Surrogate-model predictions

When a film of cubic Mg3NF3 (100) on cubic CdSe (110) is calculated with estimated r2SCAN+rVV10, the work of separation W_sep is 0.48 J/m2.
We ran estimated r2SCAN+rVV10 on a film of tetragonal MnIr (112) on cubic GaAs (100) (remark: this method failed a lab check: work of separation) and found that its work of separation W_sep is 2.62 J/m2.